ML-r2SCAN gives the dilute limit of Cu doping in Mo a heat of solution from its element of 1.1 eV.

ML-HSE06 + spin-orbit coupling gives InAsP (P fraction 0.0625)/InAlP (In fraction 0.75), pseudomorphic on InP(110) (remark: this method failed a lab check) a hole barrier from the first layer into the second of 0.7 eV.

ML-HSE06 + spin-orbit coupling predicts that GaAsP (P fraction 0.1875)/InAsP (P fraction 0.4375), pseudomorphic on InP(001) (remark: this method failed a lab check) has a hole barrier from the first layer into the second of 0.2 eV.

ML-r2SCAN predicts that Hg5In2S8 in I-4m2 has an electronic permittivity of 7.9.

ML-r2SCAN with HSE06's shift predicts that glassy (SiO₂)₀.₅₇₁(Al₂O₃)₀.₂₅(Ta₂O₅)₀.₁₇₉ (remark: a learned potential made the glass; this method failed a lab check) has an estimated Tauc gap of 5.1 eV.

ML-r2SCAN predicts that Y₃AuSi₅ in No. 189 has an energy of formation of -0.7 eV per atom.

ML-r2SCAN+rVV10 gives a (0001) slab of Ag₂VTe₂ in No. 164 an ionization potential of 4.4 eV.

ML-r2SCAN+rVV10 gives a (1 0 -2) slab of TmMoO₄Cl in No. 14 (remark: 4f levels left out) an ionization potential of 8.2 eV.

ML-r2SCAN predicts that Os in Pd at 850 K has a free energy of segregation to grain boundaries of -0.2 eV.

ML-HSE06 gives KLaP₂O₇ in No. 14 an estimated band gap of 7.2 eV.

ML-r2SCAN+rVV10 with HSE06 band edges gives the Cmcm zirconium digermanide (010)/P-3m1 tin disulfide (0001) interface (remark: this method failed a lab check) an electron barrier of 0.5 eV.

ML-r2SCAN+rVV10 gives Fe(110) on TaN-ended TaN(0001) (ε-TaN structure) (remark: this method failed a lab check) a work of separation of 3.4 J/m².

ML-r2SCAN+rVV10 predicts that glassy (Al₂O₃)₀.₃₇₉(HfO₂)₀.₆₂₁ (remark: a learned potential made the glass) has a density of 6.6 g/cm³.

ML-HSE06 predicts that SrTi8Sn15O32 in C2221 has an electronic permittivity of 5.9.

ML-HSE06 gives Ag₄Pd₃ in No. 71 an estimated band gap of 0.0 eV.

ML-r2SCAN+U predicts that Cu₃Mg₁₆O₁₉ in No. 148 has an estimated band gap of 1.5 eV.

ML-HSE06 gives Cs₂K₂Rb₂ZrPo₄Au₂ in No. 2 an electronic permittivity of 4.9.

ML-r2SCAN+rVV10 gives glassy Sn₈Ge₄₂As₂₈S₂₂ (at.%) (remark: a learned potential made the glass) a formation energy of 0.0 eV/atom.

ML-HSE06 on a learned potential's paths predicts that Srᵢ diffusion in SrCO₃ in No. 62 (ion charge: 2, path: the easiest) has a migration barrier of 0.6 eV.

ML-r2SCAN+rVV10 predicts that KPtGa₂ in No. 221 has a shear modulus of 19 GPa.

ML-r2SCAN+rVV10 with HSE06 band edges gives monolayer MoSi2N4 on Zn(10-10) (remark: this method failed a lab check) an electron barrier of 0.6 eV.

ML-HSE06 predicts that glassy Si₀.₈₆La₀.₁₄O₁.₂₄₁N₀.₄₅₉ (remark: a learned potential made the glass) has an estimated gap with tail states of 4.6 eV.

ML-r2SCAN+rVV10 predicts that glassy (HfO₂)₀.₈₈₃(P₂O₅)₀.₁₁₇ (remark: a learned potential made the glass) has a density of 7.7 g/cm³.

ML-r2SCAN gives B₂₂P₃OS₃ in No. 164 a bulk modulus of 74 GPa.